formula & space group & system & method & remark & result \\
\hline
BaIn2Au4Zn & R-3m & - & ML-r²SCAN & - & plasma frequency 5.26 eV \\
glassy silicon tantalum oxide (Ta/(Si+Ta) = 0.38) & - & - & ML-r²SCAN & a learned potential made the glass & static dielectric constant 7.35 \\
holmium(III) selenide (Ho$_2$Se$_3$) & No. 15 & (010) slab, from the bulk band edges & ML-HSE06 & 4f levels left out & ionization potential 5.64 eV \\
K$_6$H$_4$S & No. 63 & - & ML-r²SCAN+rVV10 & - & mean electron effective mass 0.93 electron masses \\
Be$_4$Cd$_8$Te$_9$S$_3$(100) slab & No. 107 & - & ML-r²SCAN+rVV10 & - & surface energy 0.44 J/m² \\
V$_2$PdPtGe$_2$ (vanadium palladium platinum germanide) & No. 99 & - & ML-r²SCAN & - & plasma frequency 2.04 eV \\
intermetallic Mg$_7$In(01$\bar{1}$1) slab & No. 164 & - & ML-r²SCAN & - & surface energy 0.65 J/m² \\
Ir$_{23}$Se$_2$S$_{24}$Br$_{23}$ & No. 1 & - & ML-HSE06+D3 & - & estimated band gap 1.73 eV \\
intermetallic Ag$_5$In$_3$ & No. 123 & - & ML-r²SCAN & - & bulk modulus 80 GPa \\
monolayer MoTe2 on Ni(100) & - & - & ML-r²SCAN+rVV10 & - & unrelaxed work of separation 1.54 J/m² \\
NaTa$_{0.25}$Nb$_{0.75}$O$_3$/K$_{0.5}$Na$_{0.5}$Ta$_{0.5}$Nb$_{0.5}$O$_3$ heterostructure, strained to KNbO$_3$ (001) & - & - & an ML model of a dielectric-dependent hybrid with spin–orbit coupling & this method failed a lab check & hole barrier from the first layer into the second 0.08 eV \\
Tl(0001) in contact with spinel-structured ZnGa$_2$O$_4$(001) & - & - & ML-r²SCAN+rVV10 & this method failed a lab check & work of separation 0.72 J/m² \\